Estimated by a model fitted to DFT

We ran estimated HSE06 on one Br atom in place of a host O atom paired with C at a site normally held by Hf at nearest-neighbour distance in monoclinic HfO2 and found that its pair binding energy for a Fermi level at mid-gap is 2.07 eV.
When interstitial Cu paired with a single La atom replacing Si at nearest-neighbour distance in 4H-SiC in P63mc is calculated with surrogate HSE06, the equilibrium binding energy at mid-gap is 1.03 eV.